Estimates, from a fitted model

For each compound: ML-estimated electronic dielectric constant; ML-estimated volume per atom [Å³]; ML-estimated Young's modulus [GPa]
Bi0.017Eu0.153ZrSe2: 10, 25.4, 60
Na3BAs2: 5.3, 24.8, 26
KCoF4: 2.3, 14.21, 62
As0.9V0.1O2: 3.5, 14.05, 51
FeI3: 6.0, 35.6, 20
Hf0.57Ti0.43Se2: 12, 23.3, 56
Ba0.91Sn0.09Te: 6.1, 41.2, 46
NbEu2O4: 6.1, 14.17, 170
CaIn2Ag2Te5: 9, 30.5, 38
Cr2CdTe4: 10, 27.4, 56
Hf0.7Y0.3O1.909: 4.2, 12.15, 240
ZnYb2S4: 5.4, 22.8, 76
SnAs2S6: 7.0, 23.7, 33
Fe0.4Cu0.6Cr2S4: 11, 17.27, 100
Fe2Mo3N8: 12, 11.84, 180
HgCs4Br6: 2.9, 40.8, 14
Pb0.6Sn0.4Se: 27, 28.1, 69
GaSi0.97P0.03Te3: 11, 29.8, 39
Cu3Zr4SrO12: 5.0, 11.52, 230
Pb0.6B0.4Te: 13, 29.2, 33
NbLiSiSe5 [Pnma]: 7.3, 24.1, 40
SrH2N2O7: 2.5, 11.60, 34
SrAs2: 11, 25.9, 59
TbNa3Sb2: 10, 27.5, 52